Estimated by a model fitted to DFT

trigonal Ge2As2Te5(0001) with a tetragonal SrO2(001) overlayer was studied in estimated r²SCAN+rVV10, where its separation work equals 0.32 J m⁻².
Fm-3m Pt(100) on I4/mmm VNi3(001) was studied in estimated r²SCAN+rVV10, where its separation work equals 5.88 J m⁻².
Within estimated r²SCAN+rVV10, Fm-3m Rh2P(110) on I4/mmm Ba2PbO4(110) (remark: this method failed a lab check: work of separation) is found to have a separation work of 1.52 J m⁻².
Within estimated r²SCAN+rVV10, fcc Al(111) with a C49 ZrSi2(001) overlayer is found to have a separation work of 2.11 J m⁻².
Within estimated r²SCAN+rVV10, hexagonal PtSn(10-11) with a monoclinic NbSe3(001) overlayer is found to have a separation work of 1.19 J m⁻².
Within estimated r²SCAN+rVV10, trigonal CaMg2As2(10-11) with a rhombohedral CuInO2(01-12) overlayer is found to have a separation work of 0.93 J m⁻².
hexagonal Re(10-10) with a rhombohedral Ni3C(11-23) overlayer was studied in estimated r²SCAN+rVV10, where its separation work equals 4.83 J m⁻².
hexagonal Hf(0001) with a pyrite-type PdAs2(100) overlayer was studied in estimated r²SCAN+rVV10, where its separation work equals 3.62 J m⁻².